# Output of a DFT surrogate

Formula; Functional; Remark; Work of separation per unit area [J/m²]
Pbcn Rh2S3(100) on P4/nmm NaMgAs(001); ML-r2SCAN+rVV10; this method failed a lab check; 0.88
CuGaS₂(103) [I4̄2d] on a NaMgAs(101) [P4/nmm] substrate, coincidence cell 3; ML-r2SCAN+rVV10; this method failed a lab check; 0.87
CoAl₂O₄(100) [Fd3̄m] on a BAsO₄(100) [I4̄] substrate; ML-r2SCAN+rVV10; this method failed a lab check; 2.62
MnF₂(100) [P4₂/mnm] on an AlN(112̄0) [P6₃mc] substrate; ML-r2SCAN+rVV10; this method failed a lab check; 2.15
Sr₂ZnN₂(001) [I4/mmm] on a MgO₂H₂(0001) [P3̄m1] substrate; ML-r2SCAN+rVV10; this method failed a lab check; 0.74
I-42d AgGaS2(101) on P21/c La2Si2O7(011); ML-r2SCAN+rVV10; this method failed a lab check; 0.91
P63/mmc Ti(10-11) on P4/nmm LaCuOS(102); ML-r2SCAN+rVV10; this method failed a lab check; 2.63
TiS₃(001) [P2₁/m] on a GaAs(100) [F4̄3m] substrate; ML-r2SCAN+rVV10; this method failed a lab check; 0.39
HoHg(110) [Pm3̄m] on a RuGa₂(010) [Fddd] substrate; ML-r2SCAN+rVV10; this method failed a lab check; 2.90
La₂SiO₅(101̄) [P2₁/c] on an Al₂O₃(112̄3) [R3̄c] substrate, coincidence cell 2; ML-r2SCAN+rVV10; this method failed a lab check; 1.81
LiBr(100) [Fm3̄m] on a PbZrO₃(001) [Pbam] substrate; ML-r2SCAN+rVV10; this method failed a lab check; 0.95
LaNi₂(100) [Fd3̄m] on an InSe(0001) [R3m] substrate; ML-r2SCAN+rVV10; this method failed a lab check; 1.58
GeTe(111) [Fm3̄m] on an Ag₂F(011̄1) [P3̄m1] substrate; ML-r2SCAN+rVV10; this method failed a lab check; 0.92
LaSF(001) [P4/nmm] on a MgSe(100) [Fm3̄m] substrate; ML-r2SCAN+rVV10; this method failed a lab check; 0.77
ScPdSb(110) [F4̄3m] on a NiSi(001) [Pnma] substrate, coincidence cell 4; ML-r2SCAN+rVV10; this method failed a lab check; 2.31
P4/nmm TaMoN(001) on Pc Ag2ZnSiS4(010); ML-r2SCAN+rVV10; this method failed a lab check; 0.91
ScN(100) [Fm3̄m] on a Ba₂ZrS₄(001) [I4/mmm] substrate; ML-r2SCAN+rVV10; this method failed a lab check; 0.60
Si₃N₄(0001) [P6₃/m] on an Al₄C₃(0001) [R3̄m] substrate; ML-r2SCAN+rVV10; this method failed a lab check; 2.24
R-3m Bi4Se3(0001) on I-42d CuGaSe2(110); ML-r2SCAN+rVV10; this method failed a lab check; 0.29
WSe₂(0001) [P6₃/mmc] on a Zr₃GeO₈(101) [I4̄2m] substrate; ML-r2SCAN+rVV10; this method failed a lab check; 0.49
BaSnF₆(011̄2) [R3̄] on a BN(110) [F4̄3m] substrate; ML-r2SCAN+rVV10; this method failed a lab check; 0.73
W(110) [Pm3̄n] on a CaSnO₃(001) [Pnma] substrate; ML-r2SCAN+rVV10; this method failed a lab check; 3.46
Fm-3m HoN(100) on I222 Ag2BaSnS4(001); ML-r2SCAN+rVV10; this method failed a lab check; 0.63
NdZn(111) [Pm3̄m] on a Nb₃Te(110) [Pm3̄n] substrate; ML-r2SCAN+rVV10; this method failed a lab check; 3.37
TiSb₂(110) [I4/mcm] on a SrS(100) [Fm3̄m] substrate; ML-r2SCAN+rVV10; this method failed a lab check; 0.49
Fe(110) [Im3̄m] on a Cs₂P₃(001) [Fmmm] substrate; ML-r2SCAN+rVV10; this method failed a lab check; 0.52
LaPd₃(100) [Pm3̄m] on a KHgF₃(100) [Pm3̄m] substrate, coincidence cell 4; ML-r2SCAN+rVV10; this method failed a lab check; 2.97
SrPd₅(101̄0) [P6/mmm] on a NiTe₂(0001) [P3̄m1] substrate; ML-r2SCAN+rVV10; this method failed a lab check; 2.17
P63/mmc CuS(0001) on P63/mmc MoS2(0001); ML-r2SCAN+rVV10; this method failed a lab check; 0.67
Cmcm InPO4(010) on Pmmn CuTe(001); ML-r2SCAN+rVV10; this method failed a lab check; 0.25
BeO(112̄0) [P6₃mc] on a La₂Hf₂O₇(110) [Fd3̄m] substrate; ML-r2SCAN+rVV10; this method failed a lab check; 0.85
Ga₂Se₃(010) [Cc] on a NbSi₂(0001) [P6₂22] substrate; ML-r2SCAN+rVV10; this method failed a lab check; 1.32